According to ML-r2SCAN shifted to the HSE06 gap, V2MgNa2BaO8 (P-3, no. 147) has a real part of the refractive index at 589 nm with the electric field perpendicular to c of 1.93.

At the ML-r2SCAN meta-GGA level, InZnAl6 (P4/mmm, no. 123) shows an intensity reflection coefficient at 450 nm of 89.6 %.

At the ML-r2SCAN+rVV10 shifted to the HSE06 gap level, GaIn11S12 (P2_1, no. 4) shows a photon energy hν at the 1 per micron onset of direct absorption of 2.05 eV.

According to ML-r2SCAN+SOC, KRbSnI6 (P222) has a spin splitting ΔEVB of 0.49 meV.

At the ML-r2SCAN+U level, FeSc2O4 (I41/amd) shows a vibrational contribution to the free energy at 200 K of 56.4 meV atom⁻¹.

According to ML-r2SCAN+U, TiBi12O20 (I222, no. 23) (T = 300 K) has a phononic part of the thermal conductivity of 0.83 W m⁻¹ K⁻¹.

At the ML-r2SCAN meta-GGA level, Al6Hf6Ba2Ge5 (C2/m, no. 12) shows a mean imaginary part of the interband dielectric function from 800 to 2500 nm of 28.5.

At the ML-r2SCAN meta-GGA level, Sc5Co6Al (Cmmm) shows a density of states at the Fermi level of 0.271 per eV per atom.

At the ML-r2SCAN+rVV10 level, rhombohedral Ni3Se2(10-11) with a monoclinic Ir4Si5(10-1) overlayer shows a contact potential difference Φ(Ir4Si5) − Φ(Ni3Se2) of 0.23 eV.

According to ML-r2SCAN meta-GGA, Y4Ni6AsAu2 (Cmm2, no. 35) has an ωp,min of 2.02 eV.

According to ML-r2SCAN meta-GGA, Pt6RhIr2Sr3 (R-3m, no. 166) has a predicted SOC-corrected band gap of 0.00 eV.

According to ML-r2SCAN meta-GGA, Y2LuTe2PdS3 (I4mm, no. 107) has an interband imaginary permittivity ε″ at 5 eV of 8.48.

According to ML-r2SCAN+rVV10, Y6OsCl10 (P-1) has a calculated density of 3.88 g/cm^3.

According to ML-r2SCAN meta-GGA, PtGaCa (Imma, no. 74) has a ratio of absorption cross-section to particle volume for a small sphere suspended in water at wavelengths of 700 to 1350 nm of 4.88 μm²/μm³.

At the ML-r2SCAN+rVV10 shifted to the HSE06 gap level, C10H6Cl6CuN2 (C2/c, no. 15) shows a photon energy hν at the 10 per micron onset of direct absorption of 4.32 eV.

At the ML-r2SCAN meta-GGA level, CuSiCr4O8 (F-43m, no. 216) shows a TD of 636 K.